Approximate values: calculated results with some random noise added.

The approximate r2SCAN meta-GGA prediction for the upper-bound estimate of the three-dimensional migration energy barrier of vacancy-mediated Sn diffusion on the Al sublattice in wurtzite aluminum nitride (P6_3mc, doubly negative) is 2.92 eV.
For Be diffusing interstitially in β-gallium oxide (C2/m, doubly positive), the approximate r2SCAN meta-GGA upper-bound estimate of the three-dimensional migration energy barrier is about 2.1 eV.
The approximate r2SCAN meta-GGA number for the E_m in the (1 0 -1) plane (upper bound) of Ca migration by the interstitial mechanism in InGaZnO4 (P2/m, ordered crystalline, charge +2) is 1.86 eV.
Going by approximate r2SCAN meta-GGA, the E_m in the (0 1 0) plane (upper bound) for vacancy-mediated Ti diffusion on the Hf sublattice in polar orthorhombic hafnium oxide (Pca2_1, net charge -4) should be about 2.8 eV.
The E_m in the (1 0 0) plane (upper bound) for vacancy-mediated Ti diffusion on the Hf sublattice in monoclinic hafnium oxide (P2_1/c, net charge -4), according to approximate r2SCAN meta-GGA, is about 2.98 eV.
We report the approximate r2SCAN meta-GGA upper-bound estimate of the three-dimensional migration energy barrier for Mn migration by the interstitial mechanism in InGaAs2 (P-4m2, ordered zinc-blende, charge +2, unpaired electrons: 5) as 1.24 eV.
For Hf migration by the interstitial mechanism in ZrO2 (P21/c, monoclinic, charge +4), we find the approximate r2SCAN meta-GGA E_m in the (0 1 0) plane (upper bound) to be about 1.7 eV.
The approximate r2SCAN meta-GGA number for the upper-bound estimate of the three-dimensional migration energy barrier of Ca migration by the vacancy mechanism in Al2O3 (C2/m, θ-phase, on Al's site, paired with a vacancy of Al, charge -4) (remark: r2SCAN's barrier changed by +0.33 eV from the smaller supercell to the larger, so it may not be converged in the cell's size) is about 3.15 eV.
The approximate r2SCAN meta-GGA functional places the upper-bound estimate of the three-dimensional migration energy barrier for Ar diffusing interstitially in wurtzite aluminum nitride (P6_3mc, net charge 0) (remark: r2SCAN's barrier changed by +0.46 eV from the smaller supercell to the larger, so it may not be converged in the cell's size) at 2.94 eV.
The short answer is that the approximate r2SCAN meta-GGA upper-bound estimate of the three-dimensional migration energy barrier for Cr migration by the interstitial mechanism in BeO (P63mc, wurtzite, charge +3, unpaired electrons: 3) is about 2.6 eV.
For vacancy-mediated Mg diffusion on the Ga sublattice in wurtzite gallium nitride (P6_3mc, net charge -4) (remark: The guest and the vacancy have formal charges of one sign, so they may repel, and be kept together only by the definition), approximate r2SCAN meta-GGA gives the upper-bound estimate of the three-dimensional migration energy barrier as 2.7 eV.
If approximate r2SCAN meta-GGA is used for As diffusing interstitially in ordered ferroelectric HZO (Pc, singly negative), the resulting upper-bound estimate of the three-dimensional migration energy barrier is 2.52 eV.
For vacancy-mediated W diffusion on the Ge sublattice in rutile germanium dioxide (P4_2/mnm, doubly negative), the approximate r2SCAN meta-GGA upper-bound estimate of the three-dimensional migration energy barrier is 5.4 eV.
In approximate r2SCAN meta-GGA, the upper-bound estimate of the three-dimensional migration energy barrier associated with S diffusing interstitially in wurtzite gallium nitride (P6_3mc, net charge 0) is about 1.36 eV.
Property: upper-bound estimate of the three-dimensional migration energy barrier; system: Li migration by the interstitial mechanism in HfZrO4 (Pc, ordered ferroelectric, charge +1); approximate r2SCAN meta-GGA value: about 3.15 eV.
